# A fitted model's guesses (not calculations)

a-Co-Hf-Mg-Ni (22 at.% Hf, 16 at.% Mg and 9 at.% Ni, balance Co) by ML-DFT-r2SCAN (remark: a learned potential made the glass; the modulus is about 15% above a fully relaxed glass's) => Young's modulus of elasticity 109 GPa
a-Fe-Co-Zr (17 at.% Co and 6 at.% Zr, balance Fe) by ML-DFT-r2SCAN (remark: a learned potential made the glass; the modulus is about 15% above a fully relaxed glass's) => Young's modulus of elasticity 145 GPa
amorphous Ta67Sr33 oxide by ML-r²SCAN+rVV10 (remark: a learned potential made the glass) => Young's modulus of elasticity 73 GPa
amorphous Ga64Si36 oxide by ML-r²SCAN+rVV10 (remark: a learned potential made the glass) => Young's modulus of elasticity 82 GPa
non-crystalline S-Se-Sb (25 at.% Se and 23 at.% Sb, balance S) by ML-r²SCAN+rVV10 (remark: a learned potential made the glass) => Young's modulus of elasticity 16.6 GPa
non-crystalline Sb-Te-Se (30 at.% Te and 27 at.% Se, balance Sb) by ML-r²SCAN+rVV10 (remark: a learned potential made the glass) => Young's modulus of elasticity 20.4 GPa
non-crystalline Zr-B-H (23 at.% B and 14 at.% H, balance Zr, 2.431 g/cc) by ML-r²SCAN+rVV10 (remark: a learned potential made the glass) => Young's modulus of elasticity 122 GPa
a-Zr-Ni (42 at.% Ni, balance Zr) by ML-DFT-r2SCAN (remark: a learned potential made the glass; the modulus is about 15% above a fully relaxed glass's) => Young's modulus of elasticity 79 GPa
amorphous Ag78Zn22 oxide by ML-r²SCAN+rVV10 (remark: a learned potential made the glass) => Young's modulus of elasticity 61 GPa
non-crystalline Zn-Ga-Sn-O (cation ratio Zn:Ga:Sn = 65:27:8) by ML-r²SCAN+rVV10 (remark: a learned potential made the glass) => Young's modulus of elasticity 99 GPa
amorphous Si51Te25S24 by ML-r²SCAN+rVV10 (remark: a learned potential made the glass) => Young's modulus of elasticity 32.6 GPa
amorphous Sb33As13Sn33Te21 by ML-r²SCAN+rVV10 (remark: a learned potential made the glass) => Young's modulus of elasticity 32.2 GPa